Estimates, from a fitted model

For each compound: ML-estimated formation enthalpy [eV/atom]; ML-estimated thermal conductivity [W/(m K)]; ML-estimated atomic volume Ω [Å³]; ML-estimated θ_D [K]; ML-estimated melting point T_m [kelvins]
InIr | -0.20 33.7 16.49 228 1753
CaZnSe$_{2}$O$_{8}$ | -1.53 2.13 12.73 367 1056
Zr$_{0.62}$Sn$_{0.38}$S$_{2}$ | -1.31 4.55 22.8 254 1337
Fd$\bar{3}$m Al$_{2}$Sn | 0.04 57 22.2 291 733
In$_{2}$Gd | -0.58 12.9 25.7 202 1497
SrGeDy$_{2}$O$_{6}$ | -3.29 2.40 13.41 437 2166
Mo$_{2}$Fe$_{10}$Er | -0.02 9.3 13.14 402 1589
IrTbO$_{2}$ | -2.30 18.2 13.37 297 2173